Please note that all values here are machine-learned estimates of the indicated method's results, not actual calculations or measurements. Some random noise has been added.

[surrogate HSE06] The binding energy (energy released when two neutral defects form a neutral pair) for Co at an interstitial site in the first coordination shell of one C atom in an interstitial position in anatase TiO2 is about 2.1 eV.
The value we adopt for the surrogate HSE06 defect-pair binding energy of the first-neighbour pair formed by one Si atom in place of a host In atom and C at an interstitial site in zinc-blende InP (remark: all defects neutral) is 1.7 eV.
If surrogate HSE06 is used for the Cu interstitial immediately neighbouring the Y-on-B substitution in bulk hexagonal BN, the resulting pairing energy (isolated neutral defects minus neutral pair, positive if bound) is 2.5 eV.
Surrogate HSE06 pair binding energy for a single Ag interstitial next to the S interstitial in anatase TiO2 (remark: all defects neutral): 2.2 eV.
The predicted binding energy (energy released when two neutral defects form a neutral pair) for Ge on the Hf sublattice with the As-on-O substitution as its nearest neighbour in hafnon, HfSiO4, using surrogate HSE06, is about 2.3 eV.
Surrogate HSE06 | In2O3 (Ia-3) with the C-on-O substitution sitting right next to the Au interstitial | binding energy (drop in energy from two distant neutral defects to one neutral pair) | 0.9 eV
The surrogate HSE06 number for the association energy (energy released on pairing, with all species neutral) of a single Al interstitial as a nearest neighbour of a single Sb atom replacing O in Hf0.5Zr0.5O2 in hafnia's polar orthorhombic form, with Hf and Zr in alternate (001) planes is 1.7 eV.
Q: What is the surrogate HSE06 pair stabilization energy (energy saved by combining two neutral defects into a neutral complex) for the Li_W substitutional defect as a nearest neighbour of a vacancy left by a missing S atom in monolayer WS2? A: 1.29 eV.
